* ordered LiMg$_{0.5}$Zn$_{0.5}$N(11$\bar{2}$0) slab (space group R3m, No. 160), from the bulk band edges: ML-HSE ionization energy 4.28 eV